# Estimates from a network trained on simulations for possibly hypothetical materials (not simulated directly)

[ML-r2SCAN+rVV10] orthorhombic nickel monosilicide (001) covered by hexagonal aluminum nitride (11-20), lattice match 4 (remark: this method failed a lab check): W_sep = 2.47 J/m²
[an ML model of a dielectric-dependent hybrid + SOC] β-In0.5Al1.5O3/β-Ga1.5Al0.5O3 heterostructure, (−201) orientation, at the in-plane lattice constant of β-Al1.5Ga0.5O3 (remark: this method failed a lab check): Ev(β-Al1.5In0.5O3) - Ev(β-Al0.5Ga1.5O3) = 0.07 eV
[ML-r²SCAN] Ga2Se3(110) (space group #44): surface formation energy = 0.40 J/m²
[ML-r2SCAN+rVV10] Mn2Be3Cd3Se8 (space group C2): hole eff. mass = 1.22 m_0